A missing hafnium atom (VHf) in BaHfSeS2 (Pnma) was studied in ML-r2SCAN+rVV10 with HSE06 band edges (remark: further charges may be stable), where its transition level above valence band (0/-1) equals 0.89 eV.
Cd2CrI6 (C2/m) was studied in ML-r2SCAN+U+rVV10, where its estimated band gap equals 1.11 eV.
K2Mg3Te4 (Pm) was studied in ML-r²SCAN, where its electronic permittivity by r2SCAN equals 4.55.
V2PRuO7(001) (C2/m) was studied in ML-r2SCAN+U, where its ionization energy equals 5.41 eV.
Within ML-r2SCAN+rVV10, BL SiS2 (remark: this method failed a lab check) is found to have a work of separation of 0.232 J/m².
ordered Ba0.8Sr0.2S(105) (Immm) (from the bulk band edges) was studied in ML-HSE, where its ionization energy equals 4.98 eV.
a CaAu5/AlGaSb2 (001) stack was studied in ML-r2SCAN with HSE06 band edges (remark: this method failed a lab check), where its electron barrier equals 0.33 eV.
Within ML-HSE, Ti on Al's site in Al2S3 (I41/amd) (remark: further charges may be stable) is found to have a transition level above valence band (+1/0) of 0.96 eV.